Estimates, from a fitted model

# ML-estimated bulk modulus [GPa]; ML-estimated θ_D [K]; ML-estimated total thermal conductivity [W/(m K)]; ML-estimated volume per atom [Å³]; ML-estimated enthalpy of formation ΔH_f [eV/atom]
dysprosium zirconium oxide (Dy2Zr2O7) 170 520 1.94 13.15 -3.8
GaSe2Cl2 15 160 1.08 28.0 -0.8
CsSb6HSe4S6 22 170 0.62 26.7 -0.36
LaP2H4NSe7 21 190 1.00 21.3 -0.55
B0.67C0.54P0.46 200 1100 126 9.46 -0.34
Zn3Co2Te6 45 220 2.25 25.4 -0.36
Ga-Pd-Rh compound Ga1.8Pd1.2Rh (P4_2/mnm) 170 330 23.3 14.40 -0.66
gadolinium palladium silicide (GdPd3Si2) 140 290 11.5 16.30 -0.9
Hf-Cu-Ag compound HfCu4Ag 150 300 17.8 13.81 -0.15
Ba3Mo0.94P0.06NbO8.5 67 320 1.15 15.51 -3.0
CsNa3Rh2O6 (C2/m) 57 300 2.19 14.35 -1.4
Er-Sc compound ErSc3 (P6_3/mmc) 52 270 11.6 26.3 -0.13
tin vanadium oxide (SnVO4) 210 570 6.9 10.86 -2.2
manganese iron oxide (Mn0.77Fe0.23O) 140 470 4.97 11.02 -1.9
Hf6Cs3S3N7 79 260 3.11 19.05 -1.7
AlCO2 120 750 17.2 10.07 -2.1
Sr3Gd4O9 110 360 1.75 15.96 -3.5
La2H6SO9 59 370 1.61 10.81 -2.1
SrYbCu4O7 90 330 2.72 12.41 -1.7
Ti3Ge0.9Sn0.1C2 180 710 34.6 12.39 -0.9
aluminum(I) bromide (AlBr) 19 210 2.38 26.9 -0.9
NbGeO 160 440 11.8 13.95 -1.5
Er10N3Br5 68 230 3.67 22.2 -1.6
CuBaAsF 63 260 1.81 20.1 -1.9